- La5Pb3S (P63/mcm): ML-r2SCAN+rVV10 absorption cross section per particle volume (C$_{abs}$/V) for a small sphere immersed in water, 400 to 700 nm 15.6 μm²/μm³
- SrCu (P6$_3$/mmc): ML-r2SCAN+rVV10 absorption cross section per particle volume (C$_{abs}$/V) for a small sphere immersed in water, 400 to 700 nm 46.9 μm²/μm³
- Ba$_2$Sr$_6$Ga$_3$Bi$_{20}$Sb$_2$ (C2/m): ML-r2SCAN+rVV10 absorption cross section per particle volume (C$_{abs}$/V) for a small sphere immersed in water, 400 to 700 nm 16.6 μm²/μm³
- Y2ZnAs4 (I-4m2): ML-r2SCAN meta-GGA absorption cross section per particle volume (C$_{abs}$/V) for a small sphere immersed in water, 400 to 700 nm 15.3 μm²/μm³
- Cu6Pd21Pt2Rh3 (P6/m): ML-r2SCAN meta-GGA absorption cross section per particle volume (C$_{abs}$/V) for a small sphere immersed in water, 400 to 700 nm 14.8 μm²/μm³
- Cu$_4$Cr$_3$ (R-3): ML-r2SCAN meta-GGA absorption cross section per particle volume (C$_{abs}$/V) for a small sphere immersed in water, 400 to 700 nm 13.5 μm²/μm³
- Si3Au3CS3N2 (P-3m1): ML-r2SCAN meta-GGA absorption cross section per particle volume (C$_{abs}$/V) for a small sphere immersed in water, 400 to 700 nm 8.26 μm²/μm³
- Y$_4$MgPd (F-43m): ML-r2SCAN meta-GGA absorption cross section per particle volume (C$_{abs}$/V) for a small sphere immersed in water, 400 to 700 nm 21.2 μm²/μm³
- LaNiCu$_2$Al$_4$ (R-3m): ML-r2SCAN meta-GGA absorption cross section per particle volume (C$_{abs}$/V) for a small sphere immersed in water, 400 to 700 nm 15.1 μm²/μm³
- BaIr$_2$NiGa$_4$ (R-3m): ML-r2SCAN meta-GGA absorption cross section per particle volume (C$_{abs}$/V) for a small sphere immersed in water, 400 to 700 nm 21.9 μm²/μm³
- AgTi$_4$S$_8$ (F-43m): ML-r2SCAN meta-GGA absorption cross section per particle volume (C$_{abs}$/V) for a small sphere immersed in water, 400 to 700 nm 15.1 μm²/μm³
- HfNb$_2$Al (Cmcm): ML-r2SCAN meta-GGA absorption cross section per particle volume (C$_{abs}$/V) for a small sphere immersed in water, 400 to 700 nm 14.2 μm²/μm³
- La$_7$Co$_2$Zn$_2$ (Cmmm): ML-r2SCAN meta-GGA absorption cross section per particle volume (C$_{abs}$/V) for a small sphere immersed in water, 400 to 700 nm 17.0 μm²/μm³
- ScPd$_5$Zn$_7$ (Imm2): ML-r2SCAN meta-GGA absorption cross section per particle volume (C$_{abs}$/V) for a small sphere immersed in water, 400 to 700 nm 21.6 μm²/μm³
- Y5AlIr4 (P4/mmm): ML-r2SCAN meta-GGA absorption cross section per particle volume (C$_{abs}$/V) for a small sphere immersed in water, 400 to 700 nm 21.3 μm²/μm³
- Y$_2$Co$_2$GeC (Immm): ML-r2SCAN meta-GGA absorption cross section per particle volume (C$_{abs}$/V) for a small sphere immersed in water, 400 to 700 nm 18.0 μm²/μm³
- Nb$_5$W (Cmmm): ML-r2SCAN meta-GGA absorption cross section per particle volume (C$_{abs}$/V) for a small sphere immersed in water, 400 to 700 nm 12.1 μm²/μm³
- TiSbGe (P4/nmm): ML-r2SCAN meta-GGA absorption cross section per particle volume (C$_{abs}$/V) for a small sphere immersed in water, 400 to 700 nm 7.62 μm²/μm³
- Ho$_2$Ga$_4$CoNi (Cmcm): ML-r2SCAN meta-GGA absorption cross section per particle volume (C$_{abs}$/V) for a small sphere immersed in water, 400 to 700 nm 15.1 μm²/μm³
- Pd$_8$Re$_2$Ge (C2/m): ML-r2SCAN meta-GGA absorption cross section per particle volume (C$_{abs}$/V) for a small sphere immersed in water, 400 to 700 nm 12.0 μm²/μm³
- Sr2GaIn2 (C2/m): ML-r2SCAN meta-GGA absorption cross section per particle volume (C$_{abs}$/V) for a small sphere immersed in water, 400 to 700 nm 16.3 μm²/μm³
- SrY$_{14}$In (P4/mmm): ML-r2SCAN meta-GGA absorption cross section per particle volume (C$_{abs}$/V) for a small sphere immersed in water, 400 to 700 nm 24.8 μm²/μm³
- Ba$_3$WIr$_4$ (P4/mmm): ML-r2SCAN meta-GGA absorption cross section per particle volume (C$_{abs}$/V) for a small sphere immersed in water, 400 to 700 nm 12.9 μm²/μm³
- YScPt$_2$Er$_2$ (P1): ML-r2SCAN meta-GGA absorption cross section per particle volume (C$_{abs}$/V) for a small sphere immersed in water, 400 to 700 nm 20.7 μm²/μm³
- LaIr3B (Pc): ML-r2SCAN meta-GGA absorption cross section per particle volume (C$_{abs}$/V) for a small sphere immersed in water, 400 to 700 nm 12.0 μm²/μm³
- La$_{28}$NiPt$_{10}$W$_2$ (P2/m): ML-r2SCAN meta-GGA absorption cross section per particle volume (C$_{abs}$/V) for a small sphere immersed in water, 400 to 700 nm 21.7 μm²/μm³
- Sr$_3$Ca$_3$Pt$_4$Au$_2$ (Amm2): ML-r2SCAN meta-GGA absorption cross section per particle volume (C$_{abs}$/V) for a small sphere immersed in water, 400 to 700 nm 19.4 μm²/μm³
- Ba2NiTa (Pmc21): ML-r2SCAN meta-GGA absorption cross section per particle volume (C$_{abs}$/V) for a small sphere immersed in water, 400 to 700 nm 20.8 μm²/μm³
- ordered Sn$_{0.6}$Si$_{0.4}$Ir (P4/mbm): ML-r2SCAN meta-GGA absorption cross section per particle volume (C$_{abs}$/V) for a small sphere immersed in water, 400 to 700 nm 16.1 μm²/μm³
- RhPdGa$_2$ (P4/mmm): ML-r2SCAN meta-GGA absorption cross section per particle volume (C$_{abs}$/V) for a small sphere immersed in water, 400 to 700 nm 20.3 μm²/μm³
- Y$_3$Lu$_3$Mg$_2$Nb$_4$Ni$_{30}$ (P1): ML-r2SCAN meta-GGA absorption cross section per particle volume (C$_{abs}$/V) for a small sphere immersed in water, 400 to 700 nm 12.1 μm²/μm³
- Ca5Zn6Cu6B3Rh6 (P-3m1): ML-r2SCAN meta-GGA absorption cross section per particle volume (C$_{abs}$/V) for a small sphere immersed in water, 400 to 700 nm 19.6 μm²/μm³